Estimates for ideal, clean interfaces

{"formula": "P63/mmc Pt2Si3(0001) on P-62m Pd2Si(0001)", "xc": "ML-r²SCAN+rVV10", "interfacial work of separation [J/m2]": 3.1}
{"formula": "lead telluride (100)/silver bromide (100) interface", "xc": "ML-r²SCAN+rVV10", "interfacial work of separation [J/m2]": 0.5}